Machine-learning estimates, not calculations

CdP2(010) with a hexagonal GaN(10-10) overlayer; ML-estimated r2SCAN+rVV10; work of separation: 0.93 J/m²
LiPd(10-10) with a Ti(10-11) overlayer; ML-estimated r2SCAN+rVV10; work of separation: 4.06 J/m²
BaCu2S2(001) with a Si(100) overlayer; ML-estimated r2SCAN+rVV10; work of separation: 1.82 J/m²
P63/mmc Co(0001) on Pmn21 TaIrTe4(001); ML-estimated r2SCAN+rVV10; work of separation: 1.36 J/m²
NiAl(110) with a Ti3Se4(10-10) overlayer; ML-estimated r2SCAN+rVV10; work of separation: 1.42 J/m²
Sc5Ge3(10-10) with an YSi(001) overlayer; ML-estimated r2SCAN+rVV10; work of separation: 2.17 J/m²
AlGaAs2(112) [zincblende (110)] with a Gd3BiO3(100) overlayer; ML-estimated r2SCAN+rVV10; work of separation: 1.33 J/m²
ZrAl3(101) with a RhTe(10-11) overlayer; ML-estimated r2SCAN+rVV10; work of separation: 3.29 J/m²
HfMo2(100) with a Nb5Ge3(110) overlayer; ML-estimated r2SCAN+rVV10; work of separation: 4.45 J/m²
BaSnO3(110) with an AlInP2(100) [zincblende (110)] overlayer; ML-estimated r2SCAN+rVV10; work of separation: 1.99 J/m²
TiGa3(101) with a Hf(10-10) overlayer; ML-estimated r2SCAN+rVV10; work of separation: 3.31 J/m²
Hf2Te(001) with a Rh(110) overlayer; ML-estimated r2SCAN+rVV10; work of separation: 3.21 J/m²
Tl(10-11) with a MgB2(0001) overlayer; ML-estimated r2SCAN+rVV10; work of separation: 1.75 J/m²
VP(10-10) with a SiTe2(0001) overlayer; ML-estimated r2SCAN+rVV10; work of separation: 0.56 J/m²
P63/mmc Ti2AlC(0001) on Pm-3m Ba3SnO(110); ML-estimated r2SCAN+rVV10; work of separation: 1.46 J/m²
TaS2(0001) with a V6Si5(011) overlayer; ML-estimated r2SCAN+rVV10; work of separation: 1.67 J/m²
CuAu(101) on TaSi2(0001) (C40 structure); ML-estimated r2SCAN+rVV10 (remark: this method has passed no lab check, and failed one on pairs that react); work of separation: 3.14 J/m²
BaSnF6(10-10) with a CuSe2(010) overlayer; ML-estimated r2SCAN+rVV10 (remark: this method failed a lab check: work of separation); work of separation: 0.2 J/m²
AlN(11-20) with a cubic La(110) overlayer; ML-estimated r2SCAN+rVV10 (remark: this method failed a lab check: work of separation); work of separation: 1.97 J/m²
fcc Co(100) with a Nb2GaC(0001) overlayer; ML-estimated r2SCAN+rVV10; work of separation: 4.74 J/m²
Im-3m Cr(100) on I41md NbP(101); ML-estimated r2SCAN+rVV10; work of separation: 3.71 J/m²
YPt3(111) with a Bi(0001) overlayer; ML-estimated r2SCAN+rVV10; work of separation: 1.73 J/m²
SiO2(001) [I-42d] with a NdPdBi(100) overlayer; ML-estimated r2SCAN+rVV10; work of separation: 1.95 J/m²
Cu3Au(111) coating on TiSi(110); ML-estimated r2SCAN+rVV10 (remark: this method has passed no lab check, and failed one on pairs that react); work of separation: 2.84 J/m²